an ML model of a dielectric-dependent hybrid with spin–orbit coupling gives Ba0.5Sr0.5Hf0.25Sn0.75O3/K0.5Na0.5TaO3 on SrTiO3(001) (remark: this method failed a lab check) an electron barrier from the first layer into the second of -1.15 eV.